These calculated values have been blurred a little, so none is exact.

Entry for B for Si in plane 3 (site 1, with 2 Ge and 2 Si as neighbours) at a contact of amorphous Ti0.50(Si,Ge)0.50 on Si0.5Ge0.5, sample 6: approximate HSE06 + spin-orbit coupling change in n-type Schottky barrier height = 0.5 eV.
Result for substitutional Ga on Si site 5 (7 Ti and 1 Si neighbors) in the film of the amorphous Ti0.50Si0.50/Si contact (sample 9), approximate r2SCAN (VASP, relaxed) level, change in n-type Schottky barrier height: -0.04 eV.
Density functional theory with approximate HSE06 + spin-orbit coupling puts the change in n-type Schottky barrier height for gallium replacing silicon at site 4 (surrounded by 2 Co and 3 Si) in atomic plane 2 of sample 1 of an amorphous Co0.50Si0.50 contact on silicon at -0.08 eV.
What does approximate r2SCAN (VASP, relaxed) give for the change in n-type Schottky barrier height of Al in a void of the film (site 1, with 1 Ti, 2 Ge and 2 Si as neighbours) at a contact of amorphous Ti0.50(Si,Ge)0.50 on Si0.5Ge0.5, sample 12? -0.2 eV.
With approximate r2SCAN (Ansatz, unrelaxed, k points: 4), the change in n-type Schottky barrier height for Al for Ge in the film (site 3, with 4 Ti, 2 Ge and 1 Si as neighbours) at a contact of amorphous Ti0.50(Si,Ge)0.50 on Si0.5Ge0.5, sample 4 is 0.06 eV.
Evaluating the change in n-type Schottky barrier height for a-Ti0.50(Si,Ge)0.50/Si0.5Ge0.5 contact sample no. 7 with P_Ge at film site no. 3 (1 Ti + 3 Si coordination) with approximate HSE06 + spin-orbit coupling gives about -0.32 eV.
For the change in n-type Schottky barrier height of the Sn-for-Si substitution at plane 3, site 1 (4-fold coordinated by Si) in a-Ti0.50Si0.50-on-Si contact sample 3, approximate r2SCAN (VASP, relaxed, force limit: 0.02, k points: 4, spin orbit: False) yields -0.11 eV.
Approximate HSE06 + spin-orbit coupling predicts the change in n-type Schottky barrier height for phosphorus replacing silicon at site 1 (surrounded by 2 Ge and 2 Si) in atomic layer 4 of sample 2 of an amorphous Ti0.62(Si,Ge)0.38 contact on Si0.5Ge0.5 to be -0.7 eV.
In the case of the S-for-Si substitution at plane 1, site 1 (4-fold coordinated by Si) in a-Ti0.50Si0.50-on-Si contact sample 20, the change in n-type Schottky barrier height from approximate HSE06 + spin-orbit coupling is -0.32 eV.
For the change in n-type Schottky barrier height of the B-for-Si substitution at plane 4, site 2 (4-fold coordinated by Si) in a-Ti0.50Si0.50-on-Si contact sample 10, approximate r2SCAN (Ansatz, on VASP's structure) yields about 0.82 eV.
When carbon replacing silicon at site 3 (surrounded by 1 Ti and 4 Si) in atomic plane 2 of sample 1 of an amorphous Ti0.62Si0.38 contact on silicon is treated with approximate r2SCAN (Ansatz, unrelaxed), the change in n-type Schottky barrier height is about 0.00 eV.
The short answer is that the approximate HSE06 + spin-orbit coupling change in n-type Schottky barrier height for Sb for Ge in plane 2 (site 4, with 1 Ti, 3 Ge and 1 Si as neighbours) at a contact of amorphous Ti0.33(Si,Ge)0.67 on Si0.5Ge0.5, sample 4 is about -0.2 eV.
For a system consisting of a-Ti0.33(Si,Ge)0.67/Si0.5Ge0.5 contact sample 4 with Al incorporated on Ge site 4 (layer 3, neighbouring atoms: 1 Ti, 1 Ge, 3 Si), the approximate HSE06 + spin-orbit coupling change in n-type Schottky barrier height is 0.40 eV.
When the Ga-for-Si substitution at plane 3, site 3 (4-fold coordinated by Si) in a-Ni0.50Si0.50-on-Si contact sample 4 is treated with approximate HSE06 (VASP, unrelaxed), the change in n-type Schottky barrier height is about 0.60 eV.
With exchange and correlation described by approximate HSE06 + spin-orbit coupling, the change in n-type Schottky barrier height for phosphorus replacing silicon at site 1 (surrounded by 2 Ge and 2 Si) in atomic layer 5 of sample 2 of an amorphous Ti0.33(Si,Ge)0.67 contact on Si0.5Ge0.5 is about -1.3 eV.
Our approximate r2SCAN (VASP, unrelaxed, k points: 4, spin orbit: False) estimate of the change in n-type Schottky barrier height for Sn for Si in plane 2 (site 1, with 4 Si as neighbours) at a contact of amorphous Mo0.33Si0.67 on Si, sample 2 is about 0.00 eV.
System: In for Si in plane 1 (site 3, with 3 Ni, 2 Ge and 1 Si as neighbours) at a contact of amorphous Ni0.50(Si,Ge)0.50 on Si0.5Ge0.5, sample 3; functional: approximate r2SCAN (VASP, relaxed); change in n-type Schottky barrier height: about -0.16 eV.
The table lists the approximate r2SCAN (Ansatz, on VASP's structure) change in n-type Schottky barrier height for S for Ge in plane 3 (site 3, with 1 Ti, 1 Ge and 2 Si as neighbours) at a contact of amorphous Ti0.62(Si,Ge)0.38 on Si0.5Ge0.5, sample 3 as about -0.4 eV.
